crystal; space group; system; theory; result
Mg2CaF6; P-1, triclinic; 300 K; ML-r2SCAN meta-GGA; κ_lat (c axis) 5 W/m-K
Y2BiO2(101) grown on Mg(0001); -; -; ML-r2SCAN+rVV10; work function difference (Y2BiO2 minus Mg) -0.4 eV
WS2; R3m, rhombohedral; neutral S vacancy, under sulfur-rich conditions; ML-r2SCAN+rVV10; change in net magnetisation 0.0 μB
La8MnZn2; C2/m, monoclinic; -; ML-r2SCAN meta-GGA; elastic modulus (E) 33 GPa
CaY2HfSe6; R3, rhombohedral; -; ML-r2SCAN meta-GGA; vibrational Helmholtz free energy at 600 K -190 meV atom⁻¹
La6GaSbIr2; P-1, triclinic; -; ML-r2SCAN+rVV10; density of states at the Fermi level 0.63 per eV per atom
Ba7Fe2Ag11Au; P4/mmm, tetragonal; -; ML-r2SCAN meta-GGA; visible light transmittance of a 10 nm film 38 %
Y6Al2SiSe14; P3, trigonal; -; ML-r2SCAN meta-GGA; vibrational Helmholtz free energy at 1000 K -416 meV atom⁻¹
Ca2Hf3MgN6; C2, monoclinic; -; ML-r2SCAN shifted to the HSE06 gap; predicted excess of the optical onset over the energy gap 0.86 eV
Si4H12BKO12Sr; P1, triclinic; -; ML-r2SCAN+rVV10 and r2SCAN; Fröhlich coupling constant α for holes 13
Sc6AsP2AuO16; P312, trigonal; -; ML-HSE06 hybrid DFT; bandgap calculated with spin–orbit coupling (SOC) 3.9 eV
K4LiBr5; I4; -; ML-r2SCAN+rVV10; density of states effective mass of holes 7 m_e